Machine-learning estimates for materials that may not exist:

We ran ML-r2SCAN+rVV10 on cubic TmMg(100) on top of tetragonal SrO2(001) and found that its d_min (film–substrate) is 2.00 Å.